Approximate values from a learned model for possibly hypothetical materials (not calculations).

We ran ML-r2SCAN+rVV10 with HSE06 band edges on P42/mnm ZnF2(110) on Fm-3m MgO(100), fit 2 and found that its valence offset (film less substrate) is -2.8 eV. When an AlInAs2 (112) [zincblende (110)]/BST50 (100) [perovskite (110)] heterostructure is calculated with ML-r2SCAN+rVV10 with HSE06 band edges, the valence offset (film less substrate) is 3.3 eV. We ran ML-r2SCAN+rVV10 with HSE06 band edges on Fm-3m NaF(100) on P4/n SrBr2(100) and found that its valence offset (film less substrate) is -2.2 eV. When a TiPtGe (110)/zinc diphosphide (001) heterostructure is calculated with ML-r2SCAN+rVV10 with HSE06 band edges, the valence offset (film less substrate) is 0.8 eV. We ran ML-r2SCAN+rVV10 with HSE06 band edges on a barium oxide (100)/Bi2GeTe4 (0001) heterostructure and found that its valence offset (film less substrate) is 0.0 eV. We ran ML-r2SCAN+rVV10 with HSE06 band edges on a calcium molybdate (001)/tin dioxide (100) heterostructure and found that its valence offset (film less substrate) is -0.2 eV. When Pnma BaCu2S2(101) on Fm-3m Li2Te(110) is calculated with ML-r2SCAN+rVV10 with HSE06 band edges, the valence offset (film less substrate) is 0.6 eV. We ran ML-r2SCAN+rVV10 with HSE06 band edges on a calcium tungstate (001)/zinc fluoride (101) heterostructure, coincidence cell 2 and found that its valence offset (film less substrate) is 0.8 eV. When a barium stannate (110)/tin dioxide (110) heterostructure is calculated with ML-r2SCAN+rVV10 with HSE06 band edges, the valence offset (film less substrate) is 0.2 eV. We ran ML-r2SCAN+rVV10 with HSE06 band edges on P-1 HfZrO4(101) [baddeleyite (-101)] on F-43m GaSb(110) and found that its valence offset (film less substrate) is -3.6 eV. We ran ML-r2SCAN+rVV10 with HSE06 band edges on a copper tantalum sulfide (110)/boron arsenide (110) heterostructure and found that its valence offset (film less substrate) is -0.9 eV. We ran ML-r2SCAN+rVV10 with HSE06 band edges on a Zn3Mo2O9 (101)/molybdenum diselenide (0001) heterostructure and found that its valence offset (film less substrate) is -1.9 eV. We ran ML-r2SCAN+rVV10 with HSE06 band edges on a barium calcium tungstate (001)/lanthanum hafnate (110) heterostructure and found that its valence offset (film less substrate) is 0.2 eV. We ran ML-r2SCAN+rVV10 with HSE06 band edges on a SrZn2P2 (0001)/indium monoselenide (0001) [P6_3/mmc] heterostructure and found that its valence offset (film less substrate) is 1.1 eV. We ran ML-r2SCAN+rVV10 with HSE06 band edges on a magnesium silicon nitride (010)/lithium orthoniobate (110) heterostructure and found that its valence offset (film less substrate) is 1.8 eV. We ran ML-r2SCAN+rVV10 with HSE06 band edges on a cubic zinc sulfide (110)/potassium fluoride (100) heterostructure and found that its valence offset (film less substrate) is 3.0 eV. We ran ML-r2SCAN+rVV10 with HSE06 band edges on a barium triselenide (001)/hexagonal zinc sulfide (0001)A [4H polytype] heterostructure, coincidence cell 2 and found that its valence offset (film less substrate) is 0.6 eV. We ran ML-r2SCAN+rVV10 with HSE06 band edges on a hexagonal cadmium sulfide (11-20)/cubic zirconia (111) heterostructure and found that its valence offset (film less substrate) is 1.4 eV. When an indium arsenide (110)/magnesium tetraboride (001) heterostructure, coincidence cell 3 is calculated with ML-r2SCAN+rVV10 with HSE06 band edges, the valence offset (film less substrate) is -1.0 eV. When a sodium iodide (100)/sodium fluoride (100) heterostructure is calculated with ML-r2SCAN+rVV10 with HSE06 band edges, the valence offset (film less substrate) is 3.3 eV. We ran ML-r2SCAN+rVV10 with HSE06 band edges on a barium fluoride (110)/barium oxide (100) heterostructure and found that its valence offset (film less substrate) is -4.3 eV. We ran ML-r2SCAN+rVV10 with HSE06 band edges on P-3m1 BaMg2As2(0001) on I4/mcm SrS2(100) and found that its valence offset (film less substrate) is 0.1 eV. We ran ML-r2SCAN+rVV10 with HSE06 band edges on P63/mmc InSe(0001) on P-3m1 HfSe2(0001) and found that its valence offset (film less substrate) is 0.2 eV. When a SnF3 (100)/barium stannate (100) heterostructure is calculated with ML-r2SCAN+rVV10 with HSE06 band edges, the valence offset (film less substrate) is 0.6 eV. When a gadolinium tantalate (11-1)/ruthenium diantimonide (010) heterostructure is calculated with ML-r2SCAN+rVV10 with HSE06 band edges (remark: 4f levels left out), the valence offset (film less substrate) is -3.2 eV. We ran ML-r2SCAN+rVV10 with HSE06 band edges on a silicon disulfide (100)/indium nitride (11-20) heterostructure and found that its valence offset (film less substrate) is -1.5 eV. When a scandium vanadate (101)/CuRhO2 (01-12) heterostructure is calculated with ML-r2SCAN+rVV10 with HSE06 band edges, the valence offset (film less substrate) is -2.3 eV. We ran ML-r2SCAN+rVV10 with HSE06 band edges on a calcium carbonate (10-14)/barium calcium tungstate (112) heterostructure, coincidence cell 3 and found that its valence offset (film less substrate) is -0.2 eV. We ran ML-r2SCAN+rVV10 with HSE06 band edges on a neodymium orthoborate (011)/magnesium oxide (100) heterostructure (remark: 4f levels left out) and found that its valence offset (film less substrate) is -0.4 eV. We ran ML-r2SCAN+rVV10 with HSE06 band edges on an argon (100)/RbErS2 (10-14) heterostructure (remark: 4f levels left out) and found that its valence offset (film less substrate) is -6.0 eV. When a silicon diselenide (010)/GST124 (0001) heterostructure is calculated with ML-r2SCAN+rVV10 with HSE06 band edges, the valence offset (film less substrate) is -1.7 eV. When a SrMg2As2 (0001)/tetragonal zirconia (101) heterostructure is calculated with ML-r2SCAN+rVV10 with HSE06 band edges, the valence offset (film less substrate) is 3.8 eV.